Approximate values: calculated results with some random noise added.

We report the approximate r2SCAN (VASP, on a learned potential's structure, coarse mesh, grain ang: 15, relaxed ang: 10) segregation energy per defect for the C-doped Ru (10-13) GB (interstitial site 1) as -1.42 eV.
In the case of a Σ11(113) grain boundary in Rh with B in hole 1 and H in hole 2, the segregation energy per defect from approximate r2SCAN (Ansatz, on a learned potential's structure, mesh ang: 32) is -0.34 eV.
For a (20-23) GB in Ru with interstitial O at site 1, S substituting for Ru at the expanded site and the Ru atom at the compressed site removed, the approximate r2SCAN (Ansatz, on a learned potential's structure, coarse mesh) segregation energy per defect is about -2.5 eV.
With the approximate r2SCAN functional, the segregation energy per defect for a Σ9(221) grain boundary in Mo, second form, with S in hole 1 works out to about -3.08 eV.
The table lists the approximate r2SCAN segregation energy per defect for a Σ19(331) grain boundary in Co with O in hole 1 as about -1.2 eV.
With exchange and correlation described by approximate HSE06 (Ansatz, on a learned potential's structure, coarse mesh), the segregation energy per defect for the Cl-doped Ir Σ7(123) grain boundary (small-volume substitutional site) is about -2.17 eV.
